Machine-learning estimates, not calculations

ML-r2SCAN+rVV10 run on film of ZrRh3(111) on tetragonal YSi2(001) finished: interfacial work of separation = 3.92 J/m^2
ML-r2SCAN+rVV10 run on Fm-3m NaBr(100) on Imm2 SrSi6N8(100) finished: interfacial work of separation = 0.64 J/m^2
ML-r2SCAN+rVV10 run on film of YbPd(111) on LaZn(111) finished: interfacial work of separation = 2.99 J/m^2
ML-r2SCAN+rVV10 run on film of YZn(110) on Nb2B3(010) finished: interfacial work of separation = 3.15 J/m^2
ML-r2SCAN+rVV10 run on film of MgPd(110) on Ti6O(0001) finished: interfacial work of separation = 3.28 J/m^2
ML-r2SCAN+rVV10 run on film of TaSi2(10-10) on NiS(02-21) finished: interfacial work of separation = 3.06 J/m^2
ML-r2SCAN+rVV10 run on film of CoB(110) on LaZn(100) finished: interfacial work of separation = 3.77 J/m^2
ML-r2SCAN+rVV10 run on film of ErMg(100) on Sc2Se3(001) (remark: this method failed a lab check: work of separation) finished: interfacial work of separation = 2.02 J/m^2
ML-r2SCAN+rVV10 run on film of NbC(100) on Lu2SiO5(10-1) (remark: this method failed a lab check: work of separation) finished: interfacial work of separation = 1.17 J/m^2
ML-r2SCAN+rVV10 run on film of monoclinic MoTe2(001) on ZrNi3(10-10) finished: interfacial work of separation = 1.59 J/m^2
ML-r2SCAN+rVV10 run on I41/amd Sn(101) on I4/mcm Ni2B(110) finished: interfacial work of separation = 3.34 J/m^2
ML-r2SCAN+rVV10 run on film of V3Sb(110) on Ca3AsN(100) (remark: this method failed a lab check: work of separation) finished: interfacial work of separation = 2.74 J/m^2
ML-r2SCAN+rVV10 run on film of Cr(110) on fluorite-type BaF2(111) (remark: this method failed a lab check: a work of adhesion's change between two substrates) finished: interfacial work of separation = 0.67 J/m^2
ML-r2SCAN+rVV10 run on film of Gd2BiO2(001) on PaAs(100) finished: interfacial work of separation = 2.44 J/m^2
ML-r2SCAN+rVV10 run on film of monoclinic MoO2(10-1) on K2SO4(001) (remark: this method failed a lab check: work of separation) finished: interfacial work of separation = 0.27 J/m^2
ML-r2SCAN+rVV10 run on film of Nb21S8(110) on Ag(110) finished: interfacial work of separation = 2.91 J/m^2
ML-r2SCAN+rVV10 run on film of W(110) on CuAl2-type Ni2B(112) (remark: this method has passed no lab check, and failed one on pairs that react) finished: interfacial work of separation = 5.1 J/m^2
ML-r2SCAN+rVV10 run on film of Al(111) on Ti8Se3(001) finished: interfacial work of separation = 2.53 J/m^2
ML-r2SCAN+rVV10 run on P63mc GaN(11-20) on P21/m ZrS3(001) finished: interfacial work of separation = 0.33 J/m^2
ML-r2SCAN+rVV10 run on Cmce CoGe2(201) on I4/mmm TiGa3(112) finished: interfacial work of separation = 2.32 J/m^2
ML-r2SCAN+rVV10 run on I4/mmm VNi3(112) on C2/c BiO2(111) (remark: this method failed a lab check: work of separation) finished: interfacial work of separation = 4.53 J/m^2
ML-r2SCAN+rVV10 run on I4/mcm CoSn2(101) on Pnnm FeP2(010) (remark: this method failed a lab check: work of separation) finished: interfacial work of separation = 2 J/m^2
ML-r2SCAN+rVV10 run on film of Cu2SnTe3(121) on K2O(110) (remark: this method failed a lab check: work of separation) finished: interfacial work of separation = 1.15 J/m^2
ML-r2SCAN+rVV10 run on film of LiTl(110) on trigonal SiO2(01-11) (remark: this method failed a lab check: work of separation) finished: interfacial work of separation = 1.64 J/m^2